Formula	Symmetry	Case	Method	Remark	Result
K0.5Ag0.5NbO3/SrSn0.25Ti0.75O3 on GdScO3(001)	-	-	an ML model of a dielectric-dependent hybrid + spin-orbit coupling	this method failed a lab check	electron barrier from the first layer into the second 0.64 eV
Mg5Ag4Au	P4/mmm	-	ML-r²SCAN	-	bulk modulus 74 GPa
crystalline MoNbN2 deposited on ZrO2	-	-	ML-r²SCAN	a learned potential made the glass; this method failed a lab check	effective work function 3.71 eV
Nb(110) on SnO(001) (litharge structure)	-	-	ML-r²SCAN+rVV10 with HSE06 band edges	-	electron barrier -0.16 eV
K2PbSnSb2	P3m1	(01-13) surface, from the bulk band edges	ML-HSE	-	ionization potential 3.31 eV
monolayer SnSe on AuAl2(111)	-	-	ML-r²SCAN+rVV10	-	unrelaxed work of separation 1.16 J/m²
MgSc2Se4	Fd-3m	-	ML-r²SCAN+rVV10	-	mean lattice thermal conductivity with one isotope of each element at 300 K by the Boltzmann equation in r2SCAN 7.1 W/(m K)
SrPb3Br8	R-3m	-	ML-r²SCAN+rVV10	-	hole mass 1.59 m_e
amorphous Sb24In5Se71	-	-	ML-r²SCAN	a learned potential made the glass	static dielectric constant 22.2
Rh2TaAl	Fm-3m	-	ML-r²SCAN	-	formation energy -0.74 eV per atom
Sm5Ir2	C2/c	(001) face	ML-r²SCAN	-	work function 2.85 eV
Mg3Hg3Te4Se2	Cc	oxygen replacing tellurium (OTe)	ML-DD-RSH-CAM	further charges may be stable	transition level above valence band (+1/0) 0.11 eV